Machine-learning estimates, not calculations

- film of cubic Ca3SnO(110) on cubic ZnSe(110): surrogate r2SCAN+rVV10 work of separation 0.88 J m⁻²
- film of rhombohedral Bi(0001) on inverse perovskite Ti3InN(111): surrogate r2SCAN+rVV10 work of separation 1.22 J m⁻²
- film of orthorhombic CaTiO3(001) on α-SrTa2O6(100): surrogate r2SCAN+rVV10 work of separation 2.26 J m⁻²
- film of trigonal Li2CeP2(0001) on rhombohedral CuInO2(11-20): surrogate r2SCAN+rVV10 work of separation 1.14 J m⁻²
- film of cubic LuPd(100) on tetragonal WO3(001): surrogate r2SCAN+rVV10 (remark: this method failed a lab check: work of separation) work of separation 2.64 J m⁻²
- Fm-3m CoO(100) on F-43m SiC(100): surrogate r2SCAN+rVV10 work of separation 2.35 J m⁻²
- P63/mmc TaS2(0001) on Cmcm YGe(111): surrogate r2SCAN+rVV10 work of separation 1.52 J m⁻²
- P6/mmm La10Si8O3(10-10) on I41/amd Zr9S2(101): surrogate r2SCAN+rVV10 work of separation 2.65 J m⁻²
- film of orthorhombic WP2(021) on hexagonal NbSi2(10-10): surrogate r2SCAN+rVV10 work of separation 2.78 J m⁻²
- film of monoclinic Ta6S(001) on trigonal BeF2(10-10): surrogate r2SCAN+rVV10 (remark: this method failed a lab check: work of separation) work of separation 0.93 J m⁻²
- film of body-centered cubic Li(110) on hexagonal Tb(10-11): surrogate r2SCAN+rVV10 work of separation 1.33 J m⁻²
- film of rhombohedral perovskite LaCuO3(11-20) on cubic CoSi2(110): surrogate r2SCAN+rVV10 work of separation 4.01 J m⁻²
- film of CsCl-type HoRh(110) on orthorhombic SrSn(010): surrogate r2SCAN+rVV10 work of separation 1.23 J m⁻²
- Pm-3m PrMg(111) on Pm-3m FeRh(100): surrogate r2SCAN+rVV10 work of separation 3.09 J m⁻²
- film of body-centered cubic Na(100) on γ-Sr2GeSe4(100): surrogate r2SCAN+rVV10 (remark: this method failed a lab check: work of separation) work of separation 0.9 J m⁻²
- film of TiSi2(010) [Cmcm] on rhombohedral B(01-12): surrogate r2SCAN+rVV10 (remark: this method failed a lab check: work of separation) work of separation 4.19 J m⁻²
- film of cubic V3Sb(111) on cubic Cs2PtCl6(111): surrogate r2SCAN+rVV10 (remark: this method failed a lab check: work of separation) work of separation 1.56 J m⁻²
- film of trigonal ZrTe2(0001) on cubic ThO2(111): surrogate r2SCAN+rVV10 (remark: this method failed a lab check: work of separation) work of separation 0.58 J m⁻²
- film of orthorhombic inverse perovskite Sr3SiO(100) on orthorhombic Sr2SnS4(100): surrogate r2SCAN+rVV10 work of separation 1.37 J m⁻²
- film of cubic NaF(100) on cubic Na2Se(110): surrogate r2SCAN+rVV10 work of separation 0.35 J m⁻²
- film of ε-Cu15Si4(100) on L12 ThRh3(100): surrogate r2SCAN+rVV10 work of separation 4.33 J m⁻²
- film of cubic LaSn3(111) on tetragonal Pd4S(100): surrogate r2SCAN+rVV10 work of separation 2.98 J m⁻²
- Cmmm Ta5B6(010) on P-4m2 CdZnTe2(100) [zincblende (110)]: surrogate r2SCAN+rVV10 (remark: this method failed a lab check: work of separation) work of separation 1.25 J m⁻²
- I4/mmm Pa(110) on Pm-3m SrTl(111): surrogate r2SCAN+rVV10 work of separation 1.89 J m⁻²
- Pnma K2SO4(100) on Fm-3m MgO(100): surrogate r2SCAN+rVV10 work of separation 0.39 J m⁻²
- film of tetragonal FePt(101) on wurtzite-derived Mg2PN3(100): surrogate r2SCAN+rVV10 (remark: this method failed a lab check: work of separation) work of separation 1.29 J m⁻²
- Pm-3m ZrIr3(100) on F-43m CdTe(110): surrogate r2SCAN+rVV10 (remark: this method failed a lab check: work of separation) work of separation 2.24 J m⁻²
- film of rutile-type IrO2(101) on cubic HfN(100): surrogate r2SCAN+rVV10 work of separation 4.48 J m⁻²
- film of orthorhombic Cu3Sn(100) on hexagonal Ta2GaC(0001): surrogate r2SCAN+rVV10 work of separation 3.75 J m⁻²
- Immm Ti3B4(001) on Im-3m Li(110): surrogate r2SCAN+rVV10 work of separation 1.66 J m⁻²
- film of bct In(101) on orthorhombic P2O5(100): surrogate r2SCAN+rVV10 (remark: this method failed a lab check: work of separation) work of separation 0.22 J m⁻²
- Im-3m W(111) on Fm-3m Ca(100): surrogate r2SCAN+rVV10 work of separation 2.53 J m⁻²